Machine-learning estimates, not calculations

With ML-estimated r2SCAN+rVV10, we obtain for F-43m CdTe(100) on F-43m BP(110) a work of separation W_sep of 0.38 J/m2.
With ML-estimated r2SCAN+rVV10, we obtain for Hf2Si(101) covered by LuRh2(100) a work of separation W_sep of 4.23 J/m2.
With ML-estimated r2SCAN+rVV10, we obtain for AgInS2(110) covered by Ir(111) (remark: this method failed a lab check: work of separation) a work of separation W_sep of 1.93 J/m2.
With ML-estimated r2SCAN+rVV10, we obtain for ThRh3(110) covered by Zr5Te6(10-11) a work of separation W_sep of 2.96 J/m2.
With ML-estimated r2SCAN+rVV10, we obtain for Fm-3m DyH2(111) on I4/mmm NbPd3(101) a work of separation W_sep of 2.8 J/m2.
Calculations on C2/m CuAl(001) on Fm-3m Ir2P(100) with ML-estimated r2SCAN+rVV10 yield a work of separation W_sep of 5.85 J/m2.
Calculations on Pm-3m LaSn3(100) on Pm-3m TmIn3(110) with ML-estimated r2SCAN+rVV10 yield a work of separation W_sep of 1.65 J/m2.
With ML-estimated r2SCAN+rVV10, we obtain for P42/mnm Ti2N(210) on Fm-3m DyH2(111) a work of separation W_sep of 1.96 J/m2.
With ML-estimated r2SCAN+rVV10, we obtain for LuS(100) covered by YGa2(10-11) a work of separation W_sep of 1.35 J/m2.
With ML-estimated r2SCAN+rVV10, we obtain for Ca2Ta2O7(110) covered by tetragonal ZrO2(100) a work of separation W_sep of 1.74 J/m2.
With ML-estimated r2SCAN+rVV10, we obtain for RhTe(10-10) covered by CuAu(001) a work of separation W_sep of 1.93 J/m2.
Calculations on Ti(0001) on N-ended Ta2N(11−21) (ε-Fe2N structure) with ML-estimated r2SCAN+rVV10 (remark: this method has passed no lab check, and failed one on pairs that react) yield a work of separation W_sep of 4.47 J/m2.